formula  space group  system  functional  remark  (0/+1) charge transition level above the VBM [eV]
rhombohedral Cu3WO6  R-3  O self-interstitial  ML-HSE06  further charges may be stable  0.99
Rb3IO5  Cmcm  C on O's site  ML-r²SCAN with HSE06 band edges  further charges may be stable  2.29
monoclinic CuZnGaSe3  Cm  Mg incorporated on the Ga sublattice  ML-HSE06  further charges may be stable  0.01
monoclinic SrCuYSe3  P2_1/m  H incorporated on the Se sublattice  ML-HSE06  further charges may be stable  1.10
tetragonal Ag2AuPSe4  I-4  Ag-on-Au antisite defect  ML-HSE06  further charges may be stable  0.14
LiInO2  I-42d  interstitial Li  ML-HSE06  further charges may be stable  3.03
monoclinic Si2SeS3  Cm  As incorporated on the Se sublattice  ML-r²SCAN+rVV10 with HSE06 band edges  further charges may be stable  0.60
Mg4Nb2O9  P-3c1  Cl on O's site  ML-r²SCAN with HSE06 band edges  further charges may be stable  4.22
InAs  P63mc  O on As's site  ML-r²SCAN+rVV10 with HSE06 band edges  further charges may be stable  0.44
orthorhombic BaSr2ZrO5  Immm  Sr self-interstitial  ML-r²SCAN with HSE06 band edges  further charges may be stable  4.54
monoclinic Ga2O3 (gallium oxide)  C2/m  F incorporated on the O sublattice  ML-PBE0  further charges may be stable  4.82
tetragonal La2MoO6  I4_1/acd  H in an interstitial position  ML-DD-RSH-CAM  further charges may be stable  3.80
tetragonal Li2MgSnTe4  I-42m  Mg-on-Li antisite defect  ML-HSE06  further charges may be stable  1.70
rhombohedral Ag2InAlO4  R-3m  Ag self-interstitial  ML-DD-RSH-CAM  further charges may be stable  2.72
SrSeO3  P21/m  F on O's site  ML-r²SCAN with HSE06 band edges  further charges may be stable  2.73
monoclinic Ga4SiO8  C2/m  Sn incorporated on the Ga sublattice  ML-DD-RSH-CAM  further charges may be stable  5.88
trigonal BaCs2GeS4  P3_121  Ge-on-Cs antisite defect  ML-HSE06  further charges may be stable  1.76
orthorhombic CuP4Se4I  Cmce  missing I atom  ML-r²SCAN+rVV10 with HSE06 band edges  further charges may be stable  0.94
monoclinic Li2TiTe3  C2/m  Ti-on-Li antisite defect  ML-r²SCAN with HSE06 band edges  further charges may be stable  0.55
tetragonal K2Ra2TiAs18  I4cm  K self-interstitial  ML-r²SCAN+rVV10 with HSE06 band edges  further charges may be stable  1.51
cubic Mg6SbAs3  Ia-3  Sn incorporated on the Mg sublattice  ML-HSE06  further charges may be stable  1.05
Sr3InRhO6  R-3c  Mn on Rh's site  ML-HSE06  further charges may be stable  0.98
triclinic K3NbO4  P-1  missing O atom  ML-HSE06  further charges may be stable  3.35
orthorhombic Rb2Mn3S4  Ibam  missing Rb atom  ML-r²SCAN+rVV10 with HSE06 band edges  further charges may be stable  0.27